Rough figures, taken from calculations and perturbed at random.

Approximate DFT-HSE06 puts the migration energy in the (0 0 1) plane for As migration by the interstitial mechanism in SnO (P4/nmm, tetragonal, charge -1) at 0.94 eV.
Note that the approximate DFT-HSE06 migration barrier along [0 1 0] for K migration by the interstitial mechanism in Ga2O3 (C2/m, β-phase, charge +1) is 0.41 eV.
Method: approximate DFT-r2SCAN; property: migration barrier for 3D diffusion; structure: Zr-vacancy-assisted migration of Zr-site Sn in cubic ZrN (Fm-3m, rock-salt); value: about 3.9 eV.
The approximate DFT-r2SCAN migration barrier for 3D diffusion for Au-vacancy-assisted migration of Au-site Ag in cubic Au (Fm-3m, fcc) is 0.82 eV.
